Calculated results with some random noise added

Compound & Symmetry & Case & Theory & Remark & Result \\
\hline
monoclinic HfO2 & - & Sn_Hf substitutional defect in the first coordination shell of W substituting for Hf & approximate HSE06 & - & binding energy for all-neutral constituents -0.26 eV \\
β-Ga2O3 & C2/m & N_O-Si_Ga complex & approximate HSE06 & - & +1/0 level below the conduction band minimum 2.39 eV \\
α-GaN & - & nearest-neighbor pair of substitutional Sn on the Ga sublattice and Sn on the Ga site & approximate HSE06 & - & stabilization energy of the pair in Sn_Ga(+1) + Sn_Ga(+1) → Sn_Ga–Sn_Ga(+2) -0.39 eV \\
α-Al2O3 & - & complex of Ca at a site normally held by Al and substitutional Si on the Al site at nearest-neighbour separation & approximate HSE06 & - & transition level above valence band (0/-2) 7.62 eV \\
Si-I & - & Pt_Si substitution next to tellurium at a silicon site & approximate HSE06 & - & +1/0 level relative to the VBM 0.18 eV \\
InGaZnO4 & P2/m & 1NN complex of the V_Ga defect with Li occupying one Zn site, an ordered alloy & approximate HSE06 & Li_Zn–v_Ga(0) can rearrange into a lower defect; Li_Zn–v_Ga can rearrange into a lower defect; the host may rearrange around v_Ga(0); v_Ga can rearrange into a lower defect & equilibrium binding energy at mid-gap 0.82 eV \\
monoclinic ZrO2 & P21/c & Ca_Zr-Ca_Zr complex & approximate HSE06 & the host may rearrange around Ca_Zr–Ca_Zr(-2); the host may rearrange around Ca_Zr(0) & binding energy of the -2 complex 0.25 eV \\
4H-SiC & - & B_Si substitutional defect immediately neighbouring the Sc-on-Si substitution & approximate HSE06 & - & fixed-charge binding energy for B_Si(0) + Sc_Si(0) → B_Si–Sc_Si(0) 1.23 eV \\